Machine-learning estimates, not calculations

compound; theory; remark; work of separation [J/m²]
F-43m TiNiSn(110) on I-42m Cu2HgSiTe4(110); surrogate r2SCAN+rVV10; -; 2.02
PrCd(111) [Pm-3m]/radium fluoride (111) [Fm-3m]; surrogate r2SCAN+rVV10; this method failed a lab check: work of separation; 0.74